Estimates for ideal, clean interfaces

ML-estimated r2SCAN+rVV10 run on C2/m Pt3Si(110) on P63/mmc Hf(0001) finished: work of separation = 5.4 J m-2